Rough figures, taken from calculations and perturbed at random

According to approximate HSE06, S on Si's site in diamond cubic Si (Fd-3m) has a location of ε(+2/+1) above the valence band edge of 0.17 eV.
At the approximate HSE06 level, B vacancy in BN (F-43m) shows a ε(-1/-2) − E_V of 3.15 eV.
According to approximate HSE06, a complex of Al occupying one La site and the F_O substitutional defect at nearest-neighbour separation in A-type La2O3 has a ε(+1/0) above the valence band maximum of 4.79 eV.
According to approximate HSE06, a nearest-neighbor pair of substitutional Zr on the Al sublattice and a Zr atom occupying an Al site in wurtzite AlN has a position of the +1/0 level above the VBM of 4.32 eV.
At the approximate HSE06 level, a nearest-neighbor pair of Nb replacing a Zr atom and C substituting for O in monoclinic ZrO2 (remark: the host may rearrange around C_O–Nb_Zr(+5); C_O–Nb_Zr(+5) may not be converged) shows a (+5/+3) level measured from the valence band maximum of 2.42 eV.
At the approximate HSE06 level, a complex of a carbon atom occupying an aluminum site and substitutional yttrium on the aluminum sublattice in alpha-Al2O3 (R-3c) shows a transition level above valence band (+1/0) of 4.42 eV.
At the approximate HSE06 level, a vacant Zr site beside Ta substituting for Hf in Hf0.5Zr0.5O2 in hafnia's polar orthorhombic form, with Hf and Zr in alternate (001) planes (remark: Ta_Hf–v_Zr can rearrange into a lower defect) shows a location of ε(-1/-3) above the valence band edge of 2.21 eV.